Machine-learning estimates, not calculations

rutile TiO2 in P4_2/mnm, defect pair of interstitial vanadium and an iron substitutional on titanium by surrogate HSE06 hybrid DFT -> binding energy ((Fe_Ti-vanadium_i)••••• formed from Fe_Ti• + vanadium_i••• + h⁺, positive = bound) -0.11 eV
C in Fd-3m, Mg on C's site next to Sr on C's site by estimated HSE06 hybrid DFT (remark: shallow levels aren't counted) -> (+/2+) level relative to the valence band maximum 0.62 eV